ML estimates for materials that may not exist (not simulated directly):

ScIn3O6 (Ia-3) / ML-r²SCAN / average LTC at 300 K excluding isotope scattering, from r2SCAN Boltzmann transport calculations 12 W/(m K)
AlBaGeH (P3m1) / ML-r²SCAN / average LTC at 300 K excluding isotope scattering, from r2SCAN Boltzmann transport calculations 9 W/(m K)
In₄GaAs₅ (Imm2), T = 300 K / ML-r²SCAN / phonon thermal conductivity of the isotopically pure crystal 17 W/(m K)
CaSrF₄ (I4₁/amd), T = 300 K / ML-r²SCAN / phonon thermal conductivity of the isotopically pure crystal 5 W/(m K)